Crystal & Method & Remark & Effective work function [eV] \\
\hline
a-Al$_2$O$_3$ with a largely disordered CdPt metal gate, with 4.5 O/nm² at the interface & ML-r²SCAN & a learned potential made the glass; this method failed a lab check & 5.6 \\
a-ZrO$_2$ with a Zn$_3$Al metal gate, with 2 O/nm² at the interface & ML-r²SCAN & a learned potential made the glass; this method failed a lab check & 3.8 \\
a-ZrO$_2$ with a crystalline Nb$_3$W metal gate & ML-r²SCAN & a learned potential made the glass; this method failed a lab check & 3.7 \\
a-HfO$_2$ with a largely disordered Zr$_3$Zn metal gate, with 4.5 O/nm² at the interface & ML-r²SCAN & a learned potential made the glass; this method failed a lab check & 3.6 \\
crystalline Ti3ZrN4 on amorphous HfO2 & ML-r²SCAN & a learned potential made the glass; this method failed a lab check & 3.6 \\
crystalline Pt3AlN4 on amorphous HfO2 with 4.5 O/nm² between them & ML-r²SCAN & a learned potential made the glass; this method failed a lab check & 5.0 \\
a-HfO$_2$ with a Tl$_3$Cu metal gate & ML-r²SCAN & a learned potential made the glass; this method failed a lab check & 3.9 \\
a-Al$_2$O$_3$ with a MnZr metal gate & ML-r²SCAN & a learned potential made the glass; this method failed a lab check & 3.6 \\
a-Al$_2$O$_3$ with a BaTi metal gate & ML-r²SCAN & a learned potential made the glass; this method failed a lab check & 3.2 \\
a-HfSiO$_4$ with a crystalline Ni$_3$Al metal gate, with 2 O/nm² at the interface & ML-r²SCAN & a learned potential made the glass; this method failed a lab check & 5.0 \\
a-HfSiO$_4$ with a MoW metal gate & ML-r²SCAN & a learned potential made the glass; this method failed a lab check & 4.2 \\
a-HfSiO$_4$ with a crystalline Ti$_3$Nb metal gate, with 7 O/nm² at the interface & ML-r²SCAN & a learned potential made the glass; this method failed a lab check & 4.1 \\